# Estimates from a network trained on simulations for real and hypothetical materials

Calculations on Mg14MnNiO16 (P4/mmm) with ML-r2SCAN and HSE06 yield a high-frequency relative permittivity of 3.15.
Calculations on amorphous 57.1HfO2·28.6CaO·14.3B2O3 with ML-r2SCAN meta-GGA (remark: a learned potential made the glass) yield a static relative permittivity of 13.7.
Calculations on amorphous Ta50Ti26La14Nb10 oxide with ML-r2SCAN+rVV10 (remark: a learned potential made the glass) yield a Young's modulus of 92 GPa.
With ML-r2SCAN+rVV10 with HSE06 band edges, we obtain for the fcc platinum(110)/chalcopyrite magnesium germanium phosphide (100) interface (remark: this method failed a lab check) a Schottky barrier height for electrons of 1.21 eV.
With ML-r2SCAN+rVV10, we obtain for CdCsF6PdRb (Imm2) a conduction-band effective mass of 3.7 m0.
Calculations on Ca vacancy diffusion in Ca3O4V (I4/mmm) (ion charge: 2, path: the easiest) with ML-HSE06 on a learned potential's paths yield an Em of 1.38 eV.
With ML-r2SCAN meta-GGA, we obtain for the (001) face of AuTi3 (P4/mmm) a γ_surf of 1.74 J/m².
Calculations on an indium antimonide channel with an a-Y0.8B0.2O1.5 dielectric with ML-r2SCAN with hybrid band edges (remark: a learned potential made the glass; this method failed a lab check) yield a conduction-band offset ΔEc (Y0.8B0.2O1.5 relative to InSb) of 3.39 eV.
Calculations on ordered CuGe0.5Si0.5As2 (I-4) with ML-r2SCAN meta-GGA yield a G-modulus of 20.3 GPa.
With ML-r2SCAN meta-GGA, we obtain for Ba3Ca3F8H12N2Sr7 (I4mm) a ΔEf of -1.93 eV atom⁻¹.
Calculations on the (100) surface of Cs2SiF6 (Fm-3m) with ML-r2SCAN meta-GGA yield an ionization energy of 7.84 eV.
Calculations on ordered Mg2Si0.125Ge0.875O4 (Fddd) (at 300 K) with ML-r2SCAN meta-GGA yield an isotopically pure κph of 12.4 W m-1 K-1.
With ML-r2SCAN+rVV10, we obtain for AgH4N5O6 (P-1) a conduction-band effective mass of 7.5 m0.
Calculations on AsSiV6 (Pm-3) with ML-r2SCAN meta-GGA yield a G-modulus of 100 GPa.
With ML-r2SCAN meta-GGA, we obtain for the (10-10) face of Ag2S2Sr (P-6m2) an ionization energy of 4.58 eV.
With ML-r2SCAN meta-GGA, we obtain for In5Sc6SnSr2 (P4/mmm) a ΔEf of -0.51 eV atom⁻¹.
Calculations on an AlGaP (Al content 31.25%)/ZnSSe (Se content 93.75%) heterostructure, pseudomorphic on GaSb(110) with ML-HSE06 with spin–orbit coupling (remark: this method failed a lab check) yield a ΔEv (Al0.3125Ga0.6875P relative to ZnS0.0625Se0.9375) of 0.50 eV.
With ML-r2SCAN+rVV10 with HSE06 band edges, we obtain for scandium trialuminide (111) on rock salt-type strontium oxide (001) a Schottky barrier height for electrons of 1.35 eV.
With ML-r2SCAN meta-GGA, we obtain for the (101) surface of BaIn2 (Imma) a workfunction of 2.56 eV.
With ML-r2SCAN meta-GGA, we obtain for C2K2O6Sr (R-3m) a conduction-band effective mass of 0.69 m0.
With ML-r2SCAN meta-GGA, we obtain for a single aluminum impurity atom in fcc indium a solution energy referenced to the solute's elemental chemical potential of 0.51 eV.
Calculations on the (11-1) face of BaMg2O6Sc2 (P-1) (from the bulk band edges) with ML-r2SCAN meta-GGA yield an ionization energy of 4.99 eV.
Calculations on the (301) face of As3InSnZn (C222) with ML-r2SCAN meta-GGA yield a γ_surf of 0.66 J/m².
Calculations on Ni21Ga2B6 (Fm-3m) with ML-r2SCAN meta-GGA yield an electrical resistivity at 300 K of 26.6 μΩ cm.
With ML-evGW0, we obtain for Cd3Mg18O6Sb2Sr6Te24 (R-3m) an estimated energy gap of 2.14 eV.
Calculations on CaCu5-type YCo5(11-21) grown on cubic rhodium silicide (100) with ML-r2SCAN+rVV10 (remark: this method failed a lab check) yield an ideal work of separation (W_sep) of 3.71 J/m².
With ML-r2SCAN+rVV10, we obtain for a neutral Se monovacancy (V(Se)) in Se7Sn5 (C2/m) (Se-rich) a ΔEf of 1.11 eV.
With ML-r2SCAN meta-GGA, we obtain for the (001) face of AlAu2Cu (I-4m2) a γ_surf of 1.23 J/m².
Calculations on Hf2OsTaTi35W (I4/mmm) with ML-r2SCAN meta-GGA yield a ΔEf of 0.03 eV atom⁻¹.
With ML-r2SCAN meta-GGA, we obtain for the (101) face of As2OSr4 (I4/mmm) an ionization energy of 2.50 eV.
Calculations on a-Al0.5Si0.35Y0.15O1.459N0.144 with ML-r2SCAN meta-GGA (remark: a learned potential made the glass) yield an estimated bandgap energy with band tails included of 3.87 eV.
With ML-r2SCAN, quasi-harmonic to first order, we obtain for Hf2O3Sc (P-3m1) a direction-averaged linear expansion coefficient αL(300 K) computed with the r2SCAN functional of 7.6 10⁻⁶/K.